Surrogate-model predictions

{"formula": "silicon", "case": "1NN complex of the F interstitial with interstitial H", "xc": "ML-HSE06", "binding energy of the pair in charge state 0 [eV]": 1.57}
{"formula": "MgO", "sg": "Fm-3m", "case": "C interstitial beside substitutional Na on the Mg sublattice", "xc": "estimated HSE06", "remark": "shallow levels aren't counted", "+3/+1 level, VBM-referenced [eV]": 2.02}
{"formula": "rutile TiO2", "case": "Mg atom occupying a Ti site next to Sc substituting for Ti", "xc": "estimated HSE06", "binding energy (positive if they attract) (between neutral defects) [eV]": 0.43}
{"formula": "α-quartz SiO2", "case": "interstitial potassium paired with a potassium atom at an interstitial site", "xc": "ML-HSE06", "reaction energy gain for K_i(+1) + K_i(+1) → K_i–K_i(+2) [eV]": -0.95}
{"formula": "monoclinic HfO2", "sg": "P21/c", "case": "extra H atom between lattice sites with one Ti atom in place of a host Hf atom as its nearest neighbour", "xc": "ML-HSE06", "fixed-charge binding energy (q = -2) [eV]": -0.1}
{"formula": "4H-SiC", "sg": "P63mc", "case": "Be on C's site next to vanadium (V, which isn't a vacancy) on Si's site", "xc": "ML-estimated DFT-HSE06", "remark": "shallow levels aren't counted", "double acceptor level (−/2−) above Ev [eV]": 2.54}
{"formula": "HfZrO4", "sg": "Pc", "case": "Fe on Hf's site next to N on O's site, an ordered alloy", "xc": "ML-HSE06", "remark": "shallow levels aren't counted", "charge transition level (+4/+3) below the conduction band minimum [eV]": 4.4}
{"formula": "β-Si3N4", "case": "first-neighbour pair formed by the P_Si substitutional defect and Ge occupying one Si site", "xc": "surrogate HSE06", "binding energy in the neutral charge state [eV]": 0.17}